Approximate values from a learned model for materials that may not exist (not first-principles results).

Calculations on Zn2Ge2SbAs3 (space group C2) with ML-GW (G₀W₀@r2SCAN) yield a predicted electronic band gap of 0.69 eV. Calculations on LiSrPdF6 (space group C2) with ML-HSE06 yield a predicted electronic band gap of 2.98 eV. With ML-DD-r2SCANH with spin-orbit coupling, we obtain for HfNa3AuTe4 (space group P-43m) a predicted electronic band gap of 2.83 eV. With ML-G0W0 with spin-orbit coupling, we obtain for LaO4As (space group C2/c) a predicted electronic band gap of 6.75 eV. Calculations on HfBa3O5 (space group I4/mcm) with ML-DD-r2SCANH with spin-orbit coupling yield a predicted electronic band gap of 5.28 eV. With ML-HSE06, we obtain for InBiO3 (space group P4_2mc) a predicted electronic band gap of 3.40 eV. With ML-HSE06, we obtain for Bi2NbSb (space group P4/nmm) a predicted electronic band gap of 0.00 eV. Calculations on SiPOH5 (space group Cm) with ML-HSE06+D3 yield a predicted electronic band gap of 5.73 eV. With ML-HSE06, we obtain for WTa2Te2Se4 (space group P3m1) a predicted electronic band gap of 0.00 eV. Calculations on HfPtMnO6 (space group P4_2nm) with ML-HSE06 yield a predicted electronic band gap of 2.15 eV. With ML-HSE06, we obtain for SnTl3K3O8 (space group R-3m) a predicted electronic band gap of 2.33 eV. Calculations on CoTi2S4 (space group C2/m) with ML-HSE06 yield a predicted electronic band gap of 0.00 eV. Calculations on HfTcPNF14 (space group Pmm2) with ML-HSE06 yield a predicted electronic band gap of 3.84 eV. Calculations on Pb3Co3TeSe14P2 (space group P321) with ML-HSE06 yield a predicted electronic band gap of 1.37 eV. Calculations on Lu8O8USe3S4 (space group P4mm) with ML-HSE06 yield a predicted electronic band gap of 1.40 eV. Calculations on SnAg6Mn2F14 (space group Cm) with ML-HSE06 yield a predicted electronic band gap of 2.12 eV.